# Approximate values from a learned model for known or invented materials

We ran ML-DFT-r2SCAN on YCu5Ge3 [Cmcm] and found that its modulus of rigidity is 43.3 GPa.
We ran ML-DFT-r2SCAN on amorphous As0.4Ge0.34Te0.26 (remark: a learned potential made the glass) and found that its static relative permittivity is 23.0.
We ran ML-DFT-r2SCAN on V2PdP(01-11) [P3m1, No. 156] and found that its surface energy per unit area is 1.69 J/m^2.
When amorphous Co0.65Hf0.19Ni0.16 is calculated with ML-DFT-r2SCAN (remark: a learned potential made the glass), the ΔE_form is -0.08 eV per atom.
We ran ML-DFT-r2SCAN on Li3Ag3Sn2 [R3m, No. 160] and found that its modulus of rigidity is 21.5 GPa.
When ZnSiAs2(1 0 6) [I-42d, No. 122] (from the bulk band edges) is calculated with ML-DFT-HSE06, the valence band maximum below the vacuum level is 5.39 eV.
When Cd2Ge2As3Sb [C2, No. 5] is calculated with ML-r2SCAN+rVV10, the K0 is 58 GPa.
We ran ML-r2SCAN+rVV10 with HSE06 band edges on Cr3C2(001) deposited on BeO(10-10) (remark: this method failed a lab check) and found that its electron barrier height is 4.92 eV.
When K on Ba's site in BaSrAg2Te2F2 [P4mm] is calculated with ML-DFT-HSE06 (remark: further charges may be stable), the ε(0/-) − Ev is 0.03 eV.
When Mo3Pd on top of amorphous HfSiO4 is calculated with ML-DFT-r2SCAN (remark: a learned potential made the glass; this method failed a lab check), the Φm,eff is 4.32 eV.
We ran ML-DFT-r2SCAN on Y5GeS4 [Cmcm, No. 63] and found that its K0 is 90 GPa.
We ran ML-r2SCAN+rVV10 on CsRh14Te2(1 1 0) [P4/mmm, No. 123] and found that its WF is 3.78 eV.